Estimates, from a fitted model

Columns: ML-estimated resistivity [μΩ·cm]; ML-estimated bulk modulus [GPa]; ML-estimated Debye θ [K]
Au-Pd compound Au₀.₀₉Pd₀.₉₁ is 11.8 190 265
hafnium cobalt boride (Hf₇Co₃B₈) is 49.3 211 500
Mo-Re compound Mo₀.₉₇Re₀.₀₃ is 6.9 267 450
TaSiP is 78 190 489
Ho₇Te₂Hg₂ is 103 61 204
CrPtO2 is 6.7 219 420
Sm-Rh compound Sm₁₅Rh₁₇ is 26.6 99 207
NbVZrHfC₄ is 114 251 649
CsRu2As2 is 132 45.2 217
NiPb3 (Pm-3m) is 45.4 56 133
CeTi2Mn2Si4 is 125 134 487
Na-In-Pb compound Na₂InPb is 116 25.2 159
ZrGe₀.₉₉Ga₀.₀₁Te is 56 40.0 263
magnesium oxide (Mg₄O) is 18.9 55 473
LaGe₂Bi₄O is 152 58 153
Pt-Sn-Y compound Pt₂SnY is 43.5 136 237